Surrogate-model predictions

With ML-predicted HSE06, we obtain for a defect pair of Mn in an interstitial position and a Fe substitutional on Ga in wurtzite gallium nitride (remark: shallow levels aren't counted) a (0/-1) acceptor level above the valence band of 2.96 eV.
Calculations on a defect pair of F in an interstitial position and an Al substitutional on Zr in ordered Hf0.5Zr0.5O2 [Pc] (ordered alloy) with ML-HSE06 (remark: shallow levels aren't counted) yield a (0/-2) transition level above the valence band of 1.77 eV.
With ML-HSE06, we obtain for Ca on Si's site next to interstitial N in alpha-quartz SiO2 [P3221] (remark: shallow levels aren't counted) a (-1/-2) double acceptor level above the valence band of 5.49 eV.
With surrogate HSE06, we obtain for a defect pair of a Sr substitutional on Ca and a Hf substitutional on Ca in α-calcium fluoride (remark: shallow levels aren't counted) a (+2/+1) double donor level above the valence band of 7.3 eV.
Calculations on a defect pair of a Se substitutional on Si and a Sc substitutional on Si in 4H-silicon carbide with surrogate HSE06 (remark: shallow levels aren't counted) yield a (0/-1) acceptor level above the valence band of 2.58 eV.
Calculations on a defect pair of Ni in an interstitial position and substitutional B in cubic diamond (carbon) with ML-estimated HSE06 (remark: shallow levels aren't counted) yield a (+1/0) donor level above the valence band of 0.24 eV.
Calculations on a defect pair of a C substitutional on O and a Ba substitutional on Hf in ferroelectric orthorhombic hafnia with ML-predicted HSE06 (remark: shallow levels aren't counted) yield a (0/-1) acceptor level above the valence band of 3.48 eV.
With estimated HSE06, we obtain for a defect pair of a Ti substitutional on Al and a Mo substitutional on Al in w-aluminum nitride (remark: shallow levels aren't counted) a (-1/-2) double acceptor level above the valence band of 5.29 eV.
Calculations on a defect pair of a Sc substitutional on Si and a Lu substitutional on Si in zircon-type hafnium silicate with ML-estimated HSE06 (remark: shallow levels aren't counted) yield a (+1/0) donor level above the valence band of 0.6 eV.
With ML-predicted HSE06, we obtain for a defect pair of a Nb substitutional on Zr and a Li substitutional on Zr in baddeleyite (zirconium dioxide) (remark: shallow levels aren't counted) a (-3/-4) transition level above the valence band of 5.07 eV.
Calculations on a defect pair of a Fe substitutional on La and a C substitutional on La in hexagonal lanthana with ML-HSE06 (remark: shallow levels aren't counted) yield a (-4/-6) transition level above the valence band of 4.52 eV.
Calculations on As on Ge's site next to Ti on Ge's site in rutile GeO2 [P42/mnm] with surrogate HSE06 (remark: shallow levels aren't counted) yield a (+1/-1) transition level above the valence band of 3.56 eV.
Calculations on Se on O's site next to interstitial Fe in wurtzite BeO [P63mc] with ML-estimated HSE06 (remark: shallow levels aren't counted) yield a (+3/+2) triple donor level above the valence band of 1.35 eV.
Calculations on a defect pair of an O self-interstitial and a La substitutional on Ga in beta-gallium(III) oxide with estimated HSE06 (remark: shallow levels aren't counted) yield a (+2/+1) double donor level above the valence band of 0.62 eV.
Calculations on a defect pair of C in an interstitial position and a La substitutional on B in hexagonal boron nitride with ML-estimated HSE06 (remark: shallow levels aren't counted) yield a (+2/+1) double donor level above the valence band of 1.03 eV.
With ML-HSE06, we obtain for a defect pair of H in an interstitial position and a P substitutional on Y in cubic yttria [Ia-3] (remark: shallow levels aren't counted) a (-1/-3) transition level above the valence band of 4.93 eV.
Calculations on a defect pair of a Ga substitutional on Mg and a Be substitutional on Mg in rock-salt magnesium oxide with ML-predicted HSE06 (remark: shallow levels aren't counted) yield a (+2/+1) double donor level above the valence band of 0.06 eV.
Calculations on a defect pair of a Te substitutional on As and an I substitutional on As in zinc-blende gallium arsenide with ML-HSE06 (remark: shallow levels aren't counted) yield a (+3/+1) transition level above the valence band of 0.99 eV.
With ML-estimated HSE06, we obtain for a defect pair of a Ca substitutional on Si and a B substitutional on Si in β-silicon nitride (remark: shallow levels aren't counted) a (+1/0) donor level above the valence band of 0.37 eV.
Calculations on a defect pair of a Ti substitutional on Mo and a Na substitutional on Mo in 2H-molybdenum disulphide [P6_3/mmc] with surrogate HSE06 (remark: shallow levels aren't counted) yield a (0/-1) acceptor level above the valence band of 0.02 eV.
Calculations on Au on Si's site next to I on Si's site in diamond cubic Si [Fd-3m] with surrogate HSE06 (remark: shallow levels aren't counted) yield a (+2/+1) double donor level above the valence band of 0.43 eV.
With ML-predicted HSE06, we obtain for a defect pair of Li in an interstitial position and a P substitutional on O in theta-aluminum oxide (remark: shallow levels aren't counted) a (+4/+2) transition level above the valence band of 0.87 eV.
With surrogate HSE06, we obtain for a defect pair of Fe in an interstitial position and Fe in an interstitial position in zinc-blende indium phosphide [F-43m] (remark: shallow levels aren't counted) a (+1/0) donor level above the valence band of 1 eV.
Calculations on Sc on Ce's site next to Se on O's site in ceria (CeO2) [Fm-3m] with ML-estimated HSE06 (remark: shallow levels aren't counted) yield a (+1/-1) transition level above the valence band of 1.66 eV.